Calculated results with some random noise added

{"formula": "monoclinic HfO2", "sg": "P21/c", "case": "Sc on Hf's site next to a vacancy of O", "xc": "approximate HSE06", "binding energy Eb (positive = bound) for Sc_Hf^× + V_O^•• -> (Sc_Hf–V_O)^•• [eV]": 0.66}